Neural-network predictions for possibly hypothetical materials (not simulated directly)

With ML-r²SCAN+rVV10 with HSE06 band edges, we obtain for R-3 BaSnF6(10-10) on Fm-3m SrO(100) a valence offset (film less substrate) of -5.40 eV.